Please note that all values here are machine-learned estimates of the indicated method's results, not actual calculations or measurements. Some random noise has been added.

The estimated r²SCAN+rVV10 value of the film-substrate work of separation (including relaxation, with the impurity remaining on the surface where it is more stable) for the bismuth(0001)/tantalum hemicarbide (01-12) junction incorporating H at 1 monolayer coverage (remark: this method has passed no lab check, and failed one on pairs that react) is 1.0 J m⁻².
The estimated HSE06 hybrid DFT result for the binding energy of the complex (neutral defects, positive if bound) of a defect pair of the Cl interstitial and Ag on the Zn site in zinc-blende ZnS (F-43m) is 1.4 eV.
For the complex formed by Sc in an interstitial position and a substitutional B impurity in diamond cubic Si (Fd3̄m), the complex binding energy for neutral pair from neutral constituents (positive if bound) expected from estimated HSE06 hybrid DFT is 1.8 eV.
For the Re(Ti)–Si(O) pair in tetragonal SrTiO3, we find the estimated HSE06 hybrid DFT pairing energy for neutral pair from neutral constituents (isolated defects minus complex) to be about 0.4 eV.
This section concerns Mg on the Si sublattice at the interface that silicon(110) forms with Hf5Ge3 (remark: an idealized interface), whose segregation energy (final minus initial energy as the dopant leaves the semiconductor interior for the best interface site) in estimated r2SCAN meta-GGA is -3.0 eV.
Estimated interface segregation energy (lowest-energy interface site minus semiconductor bulk site) for the N_Si substitutional defect where osmium meets silicon(111) (remark: an idealized interface) (estimated r2SCAN meta-GGA): about -1.8 eV.
For the binding energy E_b (neutral defects, positive if bound) for a pair made of interstitial O and interstitial Ag in zinc-blende SiGe (F4̄3m, ordered alloy phase), the estimated HSE06 hybrid DFT value is 0.57 eV.
Within the estimated r2SCAN meta-GGA approximation, the segregation energy (minimum dopant energy over interface sites minus its energy within the semiconductor) for interstitial Ag at the interface that germanium(111) forms with ruthenium (hcp) (remark: an idealized interface) takes the value -1.64 eV.
Here the segregation energy per atom (most stable interface position minus a position inside the semiconductor) for an interface between antimony and silicon(001) containing a single Hf interstitial (remark: an idealized interface) is given by estimated r2SCAN meta-GGA as -1.36 eV.
The estimated r2SCAN meta-GGA number for the interface segregation energy (referenced to the dopant inside the semiconductor, negative if the best interface site attracts it) of an interstitial W atom located at the germanium(001)/platinum dialuminide (relaxed from COD 9009032) boundary (remark: an idealized interface) is about -3.36 eV.
The table lists the estimated r2SCAN meta-GGA best-site segregation energy (interface minus semiconductor interior) for one Sb atom in place of a host Si atom at the boundary between silicon(111) and a film of scandium monosilicide (CrB type) (remark: an idealized interface) as -1.3 eV.
We report the estimated r2SCAN meta-GGA segregation energy (final minus initial energy as the dopant leaves the semiconductor interior for the best interface site) for B on the Ge sublattice at the ruthenium (hcp)/germanium(111) interface (remark: an idealized interface) as -0.57 eV.
